## Ac2Hg3O6 (C2/m)
ML-HSE06 hybrid DFT results
remark: without LO-TO splitting
highest optical phonon frequency at Γ: 680 cm^-1